Estimates, from a fitted model

ML-estimated Debye temperature [K]:
As2 Au4 Li1, 146
Ga3 Nb6 Rh17 Sc6 Zn6, 363
DyAs2Au, 222
Al1 Nb2 Ni1, 356
Al1 Na1 O8 Se2, 390
V$_{0.14}$Ta$_{0.86}$ [Im$\bar{3}$m], 253
Mo$_{2.58}$Re$_{2.42}$Si$_{3}$, 370
Cd1 P1 Pt5, 235